Ni31ZnS32 in P1 | ML-r2SCAN | average linear thermal expansion coefficient at 300 K 10 ×10⁻⁶ K⁻¹
InAl₂P₃ in Cc, #9 | ML-r2SCAN, quasi-harmonic to first order | direction-averaged linear expansion coefficient α_L(300 K) computed with the r2SCAN functional 4 ×10⁻⁶ K⁻¹
Ti₄NbZn in P2₁/m, #11 | ML-r2SCAN, quasi-harmonic to first order | direction-averaged linear expansion coefficient α_L(300 K) computed with the r2SCAN functional 9 ×10⁻⁶ K⁻¹
Hf₄Si₃Rh₈Se in Cmcm, #63 | ML-r2SCAN, quasi-harmonic to first order | direction-averaged linear expansion coefficient α_L(300 K) computed with the r2SCAN functional 8 ×10⁻⁶ K⁻¹
Tm6Ta5C11 in R-3m | ML-r2SCAN, quasi-harmonic to first order | direction-averaged linear expansion coefficient α_L(300 K) computed with the r2SCAN functional 7 ×10⁻⁶ K⁻¹
CaMg4InGa4 in P6/mmm | ML-r2SCAN | average linear thermal expansion coefficient at 300 K 21 ×10⁻⁶ K⁻¹
Be₂SiO₄ in I4̄, #82 | ML-r2SCAN, quasi-harmonic to first order | direction-averaged linear expansion coefficient α_L(300 K) computed with the r2SCAN functional 4 ×10⁻⁶ K⁻¹
Ti₂₂MnSi₁₄Sn₂Ge in P6₃/m, #176 | ML-r2SCAN, quasi-harmonic to first order | direction-averaged linear expansion coefficient α_L(300 K) computed with the r2SCAN functional 9 ×10⁻⁶ K⁻¹
Sr₂MgSnSe₄ in I4̄2m, #121 | ML-r2SCAN | average linear thermal expansion coefficient at 300 K 18 ×10⁻⁶ K⁻¹
AgGeSbSe3 in Cc | ML-r2SCAN+rVV10 | average linear thermal expansion coefficient at 300 K 14 ×10⁻⁶ K⁻¹
SrRuO₃(O₂) in C2/m, #12 | ML-r2SCAN, quasi-harmonic to first order | direction-averaged linear expansion coefficient α_L(300 K) computed with the r2SCAN functional 15 ×10⁻⁶ K⁻¹
NiGeAsSe in P6/mmm, #191 | ML-r2SCAN+rVV10, quasi-harmonic to first order | direction-averaged linear expansion coefficient α_L(300 K) computed with the r2SCAN functional 10 ×10⁻⁶ K⁻¹